ML estimates for materials that may not exist:

Crystal	Space group	Case	Functional	Ionization potential [eV]
N2Zn3	R-3c	(0001) face, from the bulk band edges	ML-DFT-HSE06	5.09
double perovskite Ba2MgO6Te	-	(111) face, from the bulk band edges	ML-DFT-r2SCAN	4.33
Ba3P4Y2	Pnnm	(010) face, from the bulk band edges	ML-DFT-HSE06	2.99
BaLaO6RhTi	P21/m	(100) face, from the bulk band edges	ML-DFT-r2SCAN	4.36
CaV2S6	C2/m	(010) surface, from the bulk band edges	ML-DFT-r2SCAN	6.04
B2Ba2HgO6	Pnnm	(011) face, from the bulk band edges	ML-DFT-r2SCAN	4.93
Ba2Cd3Mg6S12Sr	Cm	(010) face, from the bulk band edges	ML-DFT-HSE06	6.09
C18H18N2O6	P-1	(10-2) face, from the bulk band edges	ML-r2SCAN+U	5.55
MgO5Sn2	P-1	(110) face, from the bulk band edges	ML-DFT-HSE06	7.99
FeS4Sc2	Fd-3m	(110) face, from the bulk band edges	ML-DFT-r2SCAN	5.31
B2Ba2CdS6	C2/m	(100) face, from the bulk band edges	ML-DFT-HSE06	5.47
Mn2ZrWO8	Cmmm	(201) surface, from the bulk band edges	ML-r2SCAN+U	6.66